# Predictions of a model fitted to DFT for possibly hypothetical materials (not first-principles results)

ML-r2SCAN predicts that the NiAs–GaP(100) interface has a specific interfacial energy of 0.9 J m⁻².
ML-r2SCAN gives the CoSi–CdS(000-1) interface a specific interfacial energy of 1.8 J m⁻².
ML-r2SCAN gives the LaSi–AlGaN2(000-1) interface a specific interfacial energy of 0.5 J m⁻².
ML-r2SCAN predicts that the α-FeSi2–3C-SiC(110) interface has a specific interfacial energy of 2.4 J m⁻².
ML-r2SCAN gives the LaPt5–GaSb(100) interface a specific interfacial energy of 0.1 J m⁻².
ML-r2SCAN gives the PtAl2–c-BN(110) interface a specific interfacial energy of 3.5 J m⁻².
ML-r2SCAN predicts that Sm on SiGe(001) has a specific interfacial energy of -2.4 J m⁻².
ML-r2SCAN gives RhGa on 6H-SiC(000-1) a specific interfacial energy of 1.5 J m⁻².
ML-r2SCAN predicts that the Ru2B3–Si(111) interface has a specific interfacial energy of 0.8 J m⁻².
ML-r2SCAN gives TiNiGa on Ge(001) a specific interfacial energy of 0.8 J m⁻².
ML-r2SCAN gives BePd on AlGaN2(0001) a specific interfacial energy of 0.7 J m⁻².
ML-r2SCAN predicts that NbB on Cd2SeTe(001) has a specific interfacial energy of 1.5 J m⁻².
ML-r2SCAN predicts that the Nb3Sb–β-Ga2O3(-201) interface has a specific interfacial energy of -0.9 J m⁻².
ML-r2SCAN predicts that the YRh–GaAs(110) interface has a specific interfacial energy of -0.3 J m⁻².
ML-r2SCAN predicts that the ZrCu5–F-terminated diamond(100) interface has a specific interfacial energy of -2.4 J m⁻².
ML-r2SCAN gives the ScNiGa2–GaN(0001) interface a specific interfacial energy of 0.5 J m⁻².
ML-r2SCAN gives the HfB2–CdSe(0001) interface a specific interfacial energy of 0.8 J m⁻².
ML-r2SCAN gives the Pd3B–SiGe(110) interface a specific interfacial energy of -0.3 J m⁻².
ML-r2SCAN predicts that the RuO2–ZnO(000-1) interface has a specific interfacial energy of 1.4 J m⁻².
ML-r2SCAN predicts that the IrSn2–c-BN(001) interface has a specific interfacial energy of 4.9 J m⁻².
ML-r2SCAN gives PdSn3 on AlN(000-1) a specific interfacial energy of 1.7 J m⁻².
ML-r2SCAN gives the ZrPd3–GaN(0001) interface a specific interfacial energy of 1.5 J m⁻².
ML-r2SCAN predicts that the Ti2AlN–ZnTe(001) interface has a specific interfacial energy of -0.4 J m⁻².
ML-r2SCAN gives the PtAl2–BeTe(001) interface a specific interfacial energy of 1.0 J m⁻².
ML-r2SCAN predicts that the Rh2P–N-terminated diamond(111) interface has a specific interfacial energy of 4.9 J m⁻².
ML-r2SCAN predicts that TiPt3 on AlGaSb2(001) has a specific interfacial energy of 0.2 J m⁻².
ML-r2SCAN gives the Ca3Au–4H-SiC(0001) interface a specific interfacial energy of 1.4 J m⁻².
ML-r2SCAN predicts that VIr3 on Si(001), with segregated Ir has a specific interfacial energy of -0.1 J m⁻².
ML-r2SCAN predicts that the ZrGa2–H-terminated diamond(100) interface has a specific interfacial energy of 1.6 J m⁻².
ML-r2SCAN gives the RhO2–InP(100) interface a specific interfacial energy of -3.2 J m⁻².
ML-r2SCAN predicts that the Nb3Ga2–AlAs(001) interface has a specific interfacial energy of 1.1 J m⁻².
ML-r2SCAN predicts that the Ta2AlC–Si(110) interface has a specific interfacial energy of 0.5 J m⁻².